Predictions of a model fitted to DFT for possibly hypothetical materials.

Within ML-r2SCAN+U and HSE06, Co2FeGa8O24V4 [P-1] is found to have a low-frequency dielectric constant of 18.

Within ML-r2SCAN, Ba3CrN4 [Pbca] is found to have a low-frequency dielectric constant of 19.

BaBrSe4Sn [Ama2] was studied in ML-r2SCAN and r2SCAN+rVV10, where its low-frequency dielectric constant equals 11.

Within ML-r2SCAN+U and HSE06, MnO8Si2Sr2 [P-1] is found to have a low-frequency dielectric constant of 10.

CeGd3Rb6S3Te9Y2 [C2/m] was studied in ML-r2SCAN and r2SCAN+rVV10, where its low-frequency dielectric constant equals 12.

Within ML-r2SCAN, Na2Cr2O7 (sodium bichromate) [P-1] is found to have a low-frequency dielectric constant of 7.

AlBaIO6 [P312] was studied in ML-r2SCAN, where its low-frequency dielectric constant equals 9.

Within ML-r2SCAN, RbScMo2O8 [C2/m] is found to have a low-frequency dielectric constant of 8.

Within ML-r2SCAN+U and HSE06, LiMg2O5 [Cmc21] is found to have a low-frequency dielectric constant of 7.

ZnP2 (zinc diphosphide) [P43212] was studied in ML-r2SCAN, where its low-frequency dielectric constant equals 10.

Within ML-r2SCAN, FeB2 (iron diboride) [Pnma] is found to have a low-frequency dielectric constant of 53.

NbO6TiY [P-1] was studied in ML-r2SCAN, where its low-frequency dielectric constant equals 22.

Within ML-r2SCAN, Ge3InN5 [P21/c] is found to have a low-frequency dielectric constant of 13.

Within ML-PBEsol+U, Ba3CaO6Os [P21] is found to have a low-frequency dielectric constant of 19.

Within ML-PBEsol+U, HfNi2O4 [Fd-3m] is found to have a low-frequency dielectric constant of 11.

Within ML-r2SCAN and r2SCAN+rVV10, Cd3SSe4Zn2 [Imm2] is found to have a low-frequency dielectric constant of 10.